Predictions of a model fitted to DFT for possibly hypothetical materials.

ML-r²SCAN+rVV10 run on BaCu2O2 [I4/mmm] finished: bulk modulus K = 74 GPa